Estimated by a model fitted to DFT

1. film of InP(111)A [F-43m] on Na$_{2}$S(111) [Fm-3m]: estimated r2SCAN+rVV10 work of separation per unit area 0.5 J m⁻²
2. film of RbTmS$_{2}$(10-11) [R-3m] on LaCuOSe(101) [P4/nmm]: estimated r2SCAN+rVV10 work of separation per unit area 0.8 J m⁻²
3. film of Hf$_{3}$Ge$_{2}$(110) [P4/mbm] on Ra(110) [Im-3m]: estimated r2SCAN+rVV10 work of separation per unit area 1.7 J m⁻²
4. film of MgSiAs$_{2}$(001) [I-42d] on AlGaAs$_{2}$(001) [P-4m2] [zincblende (100)]: estimated r2SCAN+rVV10 work of separation per unit area 1.5 J m⁻²
5. film of SrIn$_{2}$P$_{2}$(0001) [P6$_{3}$/mmc] on RbLaO$_{2}$(0001) [R-3m]: estimated r2SCAN+rVV10 work of separation per unit area 0.4 J m⁻²
6. Im-3m K(111) on P63/mmc Pt2Si3(0001): estimated r2SCAN+rVV10 work of separation per unit area 1.1 J m⁻²
7. film of TiB(101) [Pnma] on VN(100) [Fm-3m]: estimated r2SCAN+rVV10 work of separation per unit area 3.8 J m⁻²
8. film of V$_{3}$B$_{2}$(110) [P4/mbm] on AgBr(100) [Fm-3m]: estimated r2SCAN+rVV10 (remark: this method failed a lab check: work of separation) work of separation per unit area 2.4 J m⁻²
9. film of Sn(101) [I4$_{1}$/amd] on NbRu(110) [P4/mmm]: estimated r2SCAN+rVV10 work of separation per unit area 3.1 J m⁻²
10. Zn(0001) on V$_{2}$C(111): estimated r2SCAN+rVV10 (remark: this method has passed no lab check, and failed one on pairs that react) interface separation energy 2.7 J m⁻²
11. film of LaScO$_{3}$(100) [Pnma] on AlInP$_{2}$(100) [P-4m2] [zincblende (110)]: estimated r2SCAN+rVV10 work of separation per unit area 2 J m⁻²
12. film of CoSi(100) [P2$_{1}$3] on TiC(100) [Fm-3m]: estimated r2SCAN+rVV10 work of separation per unit area 3.4 J m⁻²
13. film of Al(111) [Fm-3m] on LaPd$_{3}$(111) [Pm-3m]: estimated r2SCAN+rVV10 work of separation per unit area 2.5 J m⁻²
14. film of Mg(0001) [P6$_{3}$/mmc] on PtO$_{2}$(110) [Pnnm]: estimated r2SCAN+rVV10 (remark: this method failed a lab check: work of separation) work of separation per unit area 4.7 J m⁻²
15. film of TaN(10-11) [P-6m2] on MnAs(10-10) [P6$_{3}$/mmc]: estimated r2SCAN+rVV10 work of separation per unit area 2.5 J m⁻²
16. Fd-3m YIr2(100) on Fm-3m Au(100): estimated r2SCAN+rVV10 work of separation per unit area 3.4 J m⁻²